Estimated by a model fitted to DFT

formula	theory	remark	result
I4/mmm Pt<sub>2</sub>Si(112)/Pm-3m TmAu(110)	ML-r2SCAN+rVV10	-	work of separation per unit area 3.29 J m⁻²
P4<sub>2</sub>/mnm IrO<sub>2</sub>(100)/Fm-3m LaP(100)	ML-r2SCAN+rVV10	this method failed a lab check: work of separation	work of separation per unit area 2.2 J m⁻²
F-43m BAs(100) on Pn-3m Ag2O(100)	ML-r2SCAN+rVV10	-	work of separation per unit area 2.48 J m⁻²
Fm-3m Al(100)/P6/mmm VB<sub>2</sub>(10-12)	ML-r2SCAN+rVV10	-	work of separation per unit area 3.21 J m⁻²
Fm-3m KCl(100)/I-42d CdGeAs<sub>2</sub>(101)	ML-r2SCAN+rVV10	-	work of separation per unit area 0.23 J m⁻²
Sr(001)/W-ended WC(0001) (tungsten carbide structure)	ML-r2SCAN+rVV10	this method has passed no lab check, and failed one on pairs that react	interface separation energy 1.83 J m⁻²
TiN(001)/C(110) (diamond structure)	ML-r2SCAN+rVV10	this method failed its lab check	interface separation energy 2.77 J m⁻²
R-3c Al2O3(0001) on C2/c SrAl4O7(110)	ML-r2SCAN+rVV10	-	work of separation per unit area 2.36 J m⁻²
R-3c Ga<sub>2</sub>O<sub>3</sub>(0001)/P6<sub>3</sub>/mmc MoS<sub>2</sub>(0001)	ML-r2SCAN+rVV10	-	work of separation per unit area 0.46 J m⁻²
Fm-3m ZrC(100)/Fm-3m Al(100)	ML-r2SCAN+rVV10	-	work of separation per unit area 2.27 J m⁻²
Fm-3m TiC(100)/Fm-3m DyH<sub>2</sub>(111)	ML-r2SCAN+rVV10	-	work of separation per unit area 2.13 J m⁻²
P4/nmm BaZrN2(001) on I4/mmm BaO2(001)	ML-r2SCAN+rVV10	-	work of separation per unit area 0.75 J m⁻²
R-3c InBO3(10-14) on Fm-3m PbTe(111)	ML-r2SCAN+rVV10	-	work of separation per unit area 0.46 J m⁻²
Fd-3m LuIr<sub>2</sub>(111)/Fm-3m La(110)	ML-r2SCAN+rVV10	-	work of separation per unit area 3.52 J m⁻²
I4/mmm TiAl<sub>3</sub>(101)/Cmmm BiTi<sub>8</sub>O<sub>7</sub>(010)	ML-r2SCAN+rVV10	-	work of separation per unit area 2 J m⁻²
Cmcm Ta<sub>3</sub>N<sub>5</sub>(001)/Pnna BiTaO<sub>4</sub>(010)	ML-r2SCAN+rVV10	-	work of separation per unit area 1.5 J m⁻²